compound; space group; case; theory; H adsorption energy (RPBE) [eV]
HfMo3O6; P21/c; (001) surface; ML-RPBE; -0.34